Estimates only: a machine-learned model predicted what each named method would give, and no value below is a calculation or measurement. Some random noise has been added.

In the case of a single Pd interstitial trapped by a complex of one vacancy and three Ge on adjoining lattice sites in Si (Fd-3m), the interstitial binding energy (relative to the existing neutral cluster and a distant neutral interstitial, positive if bound) from ML-estimated HSE06 is about 3.43 eV.
With exchange and correlation described by ML-estimated HSE06, the interstitial trapping energy (energy before capture minus energy after, neutral charge states throughout) for S at an interstitial site attached to a single Bi4V defect in Si (Fd-3m) is 0.03 eV.
Checked the ML-estimated HSE06 neutral-state binding energy for the Ni interstitial paired with the Cr-on-Si substitution at nearest-neighbour distance in SiGe (F-43m) and got about 1.7 eV.
Going by ML-estimated HSE06, the neutral-pair binding energy (positive when the pair is more stable than its separate neutral parts) for SiGe, ordered as zinc blende (the real alloy is random) with a single Si vacancy sitting right next to Fe on the Si sublattice should be about 1.30 eV.
Q: What is the ML-estimated HSE06 incremental binding energy (separate cluster and interstitial minus the combined complex, all neutral) for an interstitial Zr atom held at the dopant-decorated vacancy PV in silicon? A: 3.6 eV.
The defect-defect binding energy for the 1NN complex of the Na-on-Si substitution with In on the Ge sublattice in SiGe (remark: all defects neutral), according to ML-estimated HSE06, is 1.5 eV.
Using ML-estimated HSE06, we find that the pair binding energy (neutral charge states, negative if unbound) for a single Pd interstitial and Pt substituting for Ge in adjacent positions in the SiGe lattice is about 1.10 eV.
With exchange and correlation described by ML-estimated HSE06, the interstitial-to-cluster binding energy for the Zn interstitial bound to the dopant-decorated vacancy N3V in germanium (remark: all defects neutral) is 3.4 eV.
If ML-estimated HSE06 is used for the nearest-neighbour configuration of an extra Cu atom between lattice sites and a vacancy left by a missing Si atom in silicon, the resulting pair binding strength (energy by which the neutral pair lies below its separate neutral constituents) is 3.39 eV.
If you need the complex binding energy (sum of the two neutral formation energies minus that of the neutral pair) for one Al atom in place of a host Ge atom as a nearest neighbour of one Cd atom in place of a host Ge atom in Ge, ML-estimated HSE06 gives 0.4 eV.
With ML-estimated HSE06, the trap binding energy (last interstitial only, all species neutral, positive if trapped) for one Li atom in an interstitial position attached to a vacant site bordered by one Te in substitutional positions in germanium is 1.8 eV.
For a complex of an interstitial S atom and one N atom in an interstitial position at nearest-neighbour separation in Ge, the neutral-pair binding energy (positive when the pair is more stable than its separate neutral parts) expected from ML-estimated HSE06 is about 2.1 eV.
Property: binding energy of the added interstitial; system: the Nb_i defect attached to a monovacancy with four C substituted in its first shell in germanium (remark: all defects neutral); ML-estimated HSE06 value: 5.3 eV.
For the S2C2V complex in Si (Fd-3m), the vacancy-dopant cluster binding energy (amount by which the neutral cluster lies below all its isolated neutral parts) at the ML-estimated HSE06 level of theory is 7.4 eV.
In the case of substitutional Sr on the Si site immediately neighbouring Mn at an interstitial site in silicon (remark: all defects neutral), the defect-defect binding energy from ML-estimated HSE06 is 2.4 eV.
